Estimated by a model fitted to DFT

The Se_N–V_N complex with charge 0 in orthorhombic Si2N2O was studied in ML-estimated r2SCAN, where its migration energy equals 4.54 eV.